Properties predicted by machine learning for materials that may not exist (not first-principles results)

HgZnTeSe (R3m), In on Zn's site by ML-r2SCAN+rVV10 with HSE06 band edges (remark: further charges may be stable) → (0/+1) CTL above the VBM 0.67 eV
kesterite-type CZTS, Al_Zn defect by ML-r2SCAN with HSE06 band edges (remark: further charges may be stable) → (0/+1) CTL above the VBM 1.29 eV
cesium permanganate (CsMnO₄) (I4₁/a, tetragonal), Mn_Cs defect by ML-r2SCAN with HSE06 band edges (remark: further charges may be stable) → (0/+1) CTL above the VBM 2.52 eV
PbSi₂O₅ (P2₁/c, monoclinic), V_O defect by ML-HSE06 (remark: further charges may be stable) → (0/+1) CTL above the VBM 2.63 eV
BiMgBa₂Sb (Cmc2₁, orthorhombic), S_Bi defect by ML-r2SCAN+rVV10 with HSE06 band edges (remark: further charges may be stable) → (0/+1) CTL above the VBM 1.10 eV
SnMnSrNaSb₃ (C2/c, monoclinic), Sn_Sr defect by ML-HSE06 (remark: further charges may be stable) → (0/+1) CTL above the VBM 0.09 eV
GaHg₂AgS₄ (I4̄2m, tetragonal), Cl_Ga defect by ML-r2SCAN with HSE06 band edges (remark: further charges may be stable) → (0/+1) CTL above the VBM 0.90 eV
indium gallium zinc oxide (ZnInGaO₄) (Cmcm, orthorhombic), Br_O defect by ML-HSE06 (remark: further charges may be stable) → (0/+1) CTL above the VBM 2.70 eV
ZrCa₂O₄ (Pbam, orthorhombic), Zrᵢ defect by ML-DD-RSH-CAM (remark: further charges may be stable) → (0/+1) CTL above the VBM 6.18 eV
CuKS (Pnma, orthorhombic), Pt_Cu defect by ML-r2SCAN+rVV10 with HSE06 band edges (remark: further charges may be stable) → (0/+1) CTL above the VBM 0.67 eV
NbRhSr₄O₈ (Cmmm, orthorhombic), V_O defect by ML-r2SCAN with HSE06 band edges (remark: further charges may be stable) → (0/+1) CTL above the VBM 1.58 eV
In₂Cu₂Te₃S (C2, monoclinic), Sn_In defect by ML-DD-RSH-CAM (remark: further charges may be stable) → (0/+1) CTL above the VBM 0.95 eV